# Properties predicted by machine learning for real and hypothetical materials

Within ML-PBEsol, MnGa₂Pb₃ (space group Pnma) is found to have a bulk modulus B_0 of 54 GPa.
Chlorine incorporated on the oxygen sublattice (ClO) in Zn₂SiO₄ phase II was studied in ML-r²SCAN with HSE06 band edges (remark: further charges may be stable), where its trap level E_t − E_v (1+/0) equals 4.73 eV.
Cl on O's site in AlNiO3 (space group P-31m) was studied in ML-r²SCAN with HSE06 band edges (remark: further charges may be stable), where its trap level E_t − E_v (1+/0) equals 1.57 eV.
non-crystalline AlBSiON (19 at.% Al, 11.1 at.% B, 9.5 at.% Si, 53.2 at.% O and 7.3 at.% N) was studied in ML-r2SCAN (remark: a learned potential made the glass), where its static dielectric constant equals 6.16.
Ag₂Cr₂GeS₆ (space group C2/m) was studied in ML-r²SCAN and HSE06, where its high-frequency relative permittivity equals 6.63.
Co on In's site in In2O3 (space group P-1) (in the growth that favours it most) was studied in ML-r²SCAN+rVV10 with HSE06 band edges (remark: further charges may be stable), where its defect formation energy E^f for a mid-gap Fermi level equals 0.77 eV.
the 1L Bi₂Se₃/VS₂ interface was studied in ML-r²SCAN+rVV10, where its unrelaxed interfacial cleavage energy equals 0.27 J/m².
V₂Pd₅Rh₄ (space group P2/m) was studied in ML-r2SCAN, where its formation energy equals -0.19 eV atom⁻¹.